Surrogate-model predictions for real and hypothetical materials (not first-principles results)

When MgGe₄Sn₆ [I4̄2m] is calculated with ML-r2SCAN, the bulk modulus B is 46.1 GPa.
When KNi2S2 [Im-3m] is calculated with ML-r2SCAN, the bulk modulus B is 59 GPa.